ZnNiSnO4 [Imma]
functional: ML-r2SCAN+U
effective mass of electrons: 0.28 m0

Sr3As4S9(011) slab [Pna21]
functional: ML-r2SCAN+rVV10
surface energy σ: 0.47 J/m^2

a-Al2O3 with a crystalline Nb3VN4 overlayer, interfacial oxygen 7 nm⁻²
functional: ML-r2SCAN
remark: a learned potential made the glass; this method failed a lab check
metal gate effective work function: 5.84 eV

amorphous La91Nb9 oxide
functional: ML-r2SCAN+rVV10
remark: a learned potential made the glass
E-modulus: 78 GPa

Co2ReO4 [P4122]
functional: ML-r2SCAN+U and HSE06
static relative permittivity: 12.0

Li10CaH3F15 [P-1]
functional: ML-HSE06
estimated band gap E_g: 9.76 eV

YAg on CdTe(110)
functional: ML-r2SCAN
interface energy E_int: -1.01 J/m^2

Hg0.125Mg0.875S0.1875Se0.5Te0.3125/CdxMg1−xSe (x = 0.0625) heterojunction, pseudomorphic on InAs(110)
functional: ML-HSE06+SOC
remark: this method failed a lab check
valence band offset of Hg0.125Mg0.875S0.1875Se0.5Te0.3125 with respect to Cd0.0625Mg0.9375Se: 0.63 eV

amorphous 40.2GeO2-18.3Al2O3-34.3SiO2-7.1SrO (mol%)
functional: ML-r2SCAN with HSE06's shift
remark: a learned potential made the glass; this method failed a lab check
estimated Tauc gap: 5.14 eV

ordered BeTe0.75Se0.25 [P-43m]
functional: ML-r2SCAN+rVV10
remark: without LO-TO splitting
highest phonon wavenumber at q = 0 (without LO–TO splitting): 541 cm-1

ordered Ga0.125Al0.875Sb [P3m1], substitutional Co on the Al site
functional: an ML model of the study of a defect (r2SCAN, against HSE06's band edges)
remark: further charges may be stable
defect formation enthalpy at mid-gap E_F under the growth conditions most favourable to the defect: 1.63 eV

La2Pd4Mo5 [Fmmm]
functional: ML-r2SCAN
estimated band gap E_g: 0.00 eV

a-As33Ge25Se42
functional: ML-r2SCAN+rVV10
remark: a learned potential made the glass
E-modulus: 23.1 GPa

GdS [R-3m], neutral S vacancy, S-rich
functional: ML-r2SCAN
ΔE_f: 5.12 eV

β-Al1.25In0.5Ga0.25O3/β-(AlxGa1−x)2O3 (x = 0.75) heterojunction, pseudomorphic on β-Ga2O3(001)
functional: an ML model of a dielectric-dependent hybrid+SOC
remark: this method failed a lab check
valence band offset of β-Al1.25In0.5Ga0.25O3 with respect to β-Al1.5Ga0.5O3: 0.20 eV

Sr6Ca5Pd4PtAu2 [P-1]
functional: ML-r2SCAN
modulus of rigidity: 16.1 GPa

ZnPtVO6(0001) slab [P-31c]
functional: ML-r2SCAN
vacuum work function: 7.02 eV

ordered GaSb0.125As0.875 [F-43m], substitutional Mg on the Ga site
functional: ML-DD-RSH-CAM
remark: further charges may be stable
(1-/0) acceptor level above the valence band: 0.01 eV

Al3As2 [P4/m], pair of As_Al and Al_As antisite defects, charge: 0
functional: ML-r2SCAN
energy cost of swapping two nearby atoms: 2.47 eV

Y8Al7CrO24 [P42/m]
functional: ML-HSE06
estimated band gap E_g: 5.08 eV

Sr3Zr6Pb2N2O3 [Pmm2]
functional: ML-r2SCAN
remark: without LO-TO splitting
highest phonon wavenumber at q = 0 (without LO–TO splitting): 579 cm-1

Ni3Si in contact with H-terminated diamond(110)
functional: ML-r2SCAN
interface energy E_int: 1.14 J/m^2

ordered MgSn0.5Si0.5P2 [I-4]
functional: ML-r2SCAN, without spin-orbit coupling, over all directions
effective mass of electrons: 0.53 m0

ordered Ta1.5Nb1.5Rh(10-11) slab [R32]
functional: ML-r2SCAN
vacuum work function: 3.83 eV

amorphous Al70Sb19La5Mg6 oxide
functional: ML-HSE06
remark: a learned potential made the glass
estimated band gap including tail states: 4.60 eV

LiCl2(001) slab [I41/a], from the bulk band edges
functional: ML-r2SCAN+rVV10
ionization energy: 7.67 eV

C in Pt at 450 K
functional: ML-r2SCAN
intergranular segregation free energy: -0.39 eV

Na2VO(SO4)2 [Pna21]
functional: ML-r2SCAN+U and HSE06
electronic contribution to the dielectric constant: 2.61

Li3Cu3Si9S23 [C2/c], T = 300 K
functional: ML-r2SCAN+rVV10
isotopically pure κ_ph: 1.28 W/m·K

Cs2NiCl5 [P4/mmm], (001) surface, from the bulk band edges
functional: ML-HSE06
ionization energy: 6.38 eV

Zn4Ga3CuIr16 [Cmcm]
functional: ML-r2SCAN
plasma energy ħω_p: 3.33 eV

Pd2B(101)/AlInAs2(100) [zincblende (110)]
functional: ML-r2SCAN+rVV10 with HSE06 band edges
remark: this method failed a lab check
Schottky barrier to the conduction band: 0.70 eV